Throughout this document, values are a machine-learned model's estimates of what the named functional would produce, not calculations or measurements. Some random noise has been added.

Density functional theory with estimated DFT (r2SCAN) puts the work of separation for Pt(111) deposited over F at an areal density of 12.8 nm^-2 on SrF<sub>2</sub>(110) (remark: not checked against measurements) at 0.7 J/m2.
The binding energy Eb (positive if bound) for neutral defects for a substitutional palladium atom adjacent to tantalum in an interstitial position in diamond cubic Si, according to estimated hybrid DFT (HSE06), is 2.2 eV.
Within the estimated DFT (r2SCAN) approximation, the segregation energy (final minus initial energy as the dopant leaves the semiconductor interior for the best interface site) for an interstitial Mn atom at the SiGe(001) face beneath a layer of Hf<sub>5</sub>Ge<sub>3</sub> (remark: an idealized interface) takes the value -2.6 eV.
This section concerns an interface holding 2.9e14 atoms/cm² of Si between W(110) and tetragonal zirconia-structured ZrO<sub>2</sub>(101) (remark: not checked against measurements), whose interfacial work of separation in estimated DFT (r2SCAN) is about 0.8 J/m2.
Turning to the Au(111)/SrF<sub>2</sub>(111) junction incorporating P at a dose of 1.2e15 cm^-2 (remark: not checked against measurements), the estimated DFT (r2SCAN) work of separation amounts to 0.1 J/m2.
For a system consisting of N substituting for Si placed at the TiCu<sub>2</sub>Al-on-Si(111) interface (remark: an idealized interface), the estimated DFT (r2SCAN) interface segregation energy is -3.1 eV.
Next is TiN(001) deposited over 3.9 atoms/nm² of Cl on CoSi(001) (remark: not checked against measurements), where estimated DFT (r2SCAN) puts the relaxed interfacial work of separation at about 0.4 J/m2.
The estimated DFT (r2SCAN) functional places the work of separation for Rh(001) deposited over a sheet density of 7.7e14 B atoms per cm² on B-terminated NbB<sub>2</sub>(0001) (remark: not checked against measurements) at 2.3 J/m2.
What does estimated hybrid DFT (HSE06) give for the E<sub>bind</sub> (neutral pair from neutral constituents, isolated defects minus complex) of a Fe atom occupying a Si lattice site paired with Al in an interstitial position in zinc-blende Si<sub>0.5</sub>Ge<sub>0.5</sub> (an ordered alloy)? 2.4 eV.
The table lists the estimated DFT (r2SCAN) best-site segregation energy (interface minus semiconductor interior) for a single Pd interstitial located at the Si(001)/TiPdGe boundary (remark: an idealized interface) as -1.79 eV.
For an interstitial Ni atom where Sb meets Si(110) (remark: an idealized interface), the segregation energy (energy change on moving the dopant from inside the semiconductor to its most stable interface site) expected from estimated DFT (r2SCAN) is -0.3 eV.
Based on estimated hybrid DFT (HSE06), the association energy (neutral defects, isolated defects minus complex) for the Mn_Si–Cl_Si pair in diamond cubic Si is estimated at 2.1 eV.
[estimated DFT (r2SCAN)] The work of separation for Au(001) in contact with NaF(001) across an interface containing O at 1 monolayer coverage (remark: not checked against measurements) is 0.04 J/m2.
For an extra Zr atom between lattice sites at the Si(111) face beneath a layer of TaN (remark: an idealized interface), we find the estimated DFT (r2SCAN) segregation energy (final minus initial energy as the dopant leaves the semiconductor interior for the best interface site) to be -2.71 eV.
Estimated r²SCAN+rVV10 predicts the relaxed film-substrate work of separation for the CuZn(110)/N-terminated tungsten carbide-structured TaN(0001) stack with a sheet density of 4.0e14 H atoms per cm² between the layers (remark: this method has passed no lab check, and failed one on pairs that react) to be about 1.52 J/m2.
